Estimated by a model fitted to DFT

surrogate HSE06 run on C in Fd-3m, Sc substituting for C paired with a Cl interstitial finished: binding energy of the neutral pair = 3.98 eV
ML-predicted HSE06 run on α-Al2O3, Cu on Al's site next to S on O's site finished: association energy for Cu_Al(-1) + S_O(+2) → Cu_Al–S_O(+1) = 2.43 eV
estimated HSE06 run on hexagonal La2O3, complex of Fe at a La site and P in place of one La atom finished: energy lowering upon pairing, Fe_La(-3) + P_La(-3) → Fe_La–P_La(-6) = -0.33 eV
ML-predicted HSE06 run on wurtzite GaN in P63mc, Zr in place of one Ga atom paired with a Li interstitial finished: binding energy (positive if they attract) (Fermi level at the valence band's top) = -0.37 eV
estimated HSE06 run on monoclinic HfO2, hafnium atom occupying an oxygen site paired with niobium substituting for hafnium finished: energy lowering upon pairing, Hf_O(0) + Nb_Hf(-1) → Hf_O–Nb_Hf(-1) = 1.65 eV
ML-HSE06 run on β-Ga2O3, 1NN complex of F substituting for O with one Mo atom in place of a host Ga atom finished: binding energy (positive if they attract) (F_O(+1) + Mo_Ga(+3) → F_O–Mo_Ga(+4)) = -1.34 eV
estimated HSE06 run on tetragonal SrTiO3 in I4/mcm, nearest-neighbour configuration of the C_O substitutional defect and the O vacancy finished: neutral complex dissociation energy = 1.72 eV
ML-HSE06 run on bulk 2H-MoS2, Sc-on-Mo substitution with F on the S sublattice as its nearest neighbour finished: charge-neutral pair binding energy = 1.99 eV
estimated HSE06 run on monoclinic ZrO2, Fe_i-H_i pair finished: binding energy of the neutral pair = 1.51 eV
ML-estimated HSE06 run on In0.5Ga0.5As, with In and Ga in alternate (001) planes (the real alloy is mostly random), first-neighbour pair formed by the Ti-on-In substitution and substitutional W on the Ga site finished: stabilization energy of the pair in Ti_In(+1) + W_Ga(+1) → Ti_In–W_Ga(+2) = -0.22 eV
estimated HSE06 run on HfZrO4 in Pc, La on Hf's site next to interstitial Fe, an ordered alloy finished: binding energy for La_Hf(-1) + Fe_i(0) → La_Hf–Fe_i(-1) = 0.28 eV
surrogate HSE06 run on BN in F-43m, one Al atom in place of a host B atom paired with Cr at an interstitial site at nearest-neighbour distance finished: energy gain upon Al_B(0) + Cr_i(+2) → Al_B–Cr_i(+2) = 0.23 eV
ML-HSE06 run on zinc-blende GaP, complex of a single Na atom replacing Ga and one Ge atom in place of a host Ga atom at nearest-neighbour separation finished: binding energy at E_F = the conduction band's bottom = 0.74 eV
surrogate HSE06 run on w-AlN, nearest-neighbour pair of Fe substituting for Al and Ge occupying one Al site finished: binding energy for E_F pinned at the conduction band's bottom = -0.07 eV
ML-HSE06 run on β-Si3N4, Hf substituting for Si beside a Be_Si substitution finished: binding energy (positive if they attract) (Fermi level at the conduction band's bottom) = -1.41 eV
ML-estimated HSE06 run on rock-salt MgO, one H atom in an interstitial position and the Li_i defect side by side finished: energy released by the reaction H_i(-1) + Li_i(+1) → H_i–Li_i(0) = 0.89 eV
ML-HSE06 run on diamond cubic Si in Fd-3m, nearest-neighbour pair of the Cu_i defect and substitutional Sb on the Si site finished: association energy for Sb_Si(+1) + Cu_i(+1) → Sb_Si–Cu_i(+2) = -0.4 eV
ML-predicted HSE06 run on litharge-type SnO, single Ga atom replacing Sn and one Si atom in place of a host Sn atom on neighbouring sites finished: binding energy, neutral complex from neutral partners = 0.12 eV
surrogate hybrid DFT (HSE06) run on 4H-SiC, chlorine interstitial next to vanadium incorporated on the silicon sublattice finished: binding energy (positive if they attract) (vanadium_Si(-1) + Cl_i(-1) → vanadium_Si–Cl_i(-2)) = 0.67 eV
ML-predicted HSE06 run on germanium, complex of P replacing a Ge atom and S on the Ge site finished: pair binding energy (P_Ge(+1) + S_Ge(0) → P_Ge–S_Ge(+1)) = 0.92 eV
estimated HSE06 run on HfSiO4 in I41/amd, nearest-neighbour pair of P substituting for O and Sn on the Si sublattice finished: binding energy for all-neutral constituents = 0.67 eV
ML-estimated HSE06 run on alpha-quartz SiO2 in P3221, complex of calcium at a silicon site and a S_O substitution finished: charge-neutral pair binding energy = 3.74 eV
ML-predicted HSE06 run on wurtzite ZnO, Al on Zn's site next to interstitial Cu finished: charge-neutral pair binding energy = -0.55 eV
ML-HSE06 run on zinc-blende CdTe, complex of arsenic on the tellurium site and carbon replacing a tellurium atom finished: binding energy (positive if they attract) (As_Te(-1) + C_Te(-2) → As_Te–C_Te(-3)) = -0.38 eV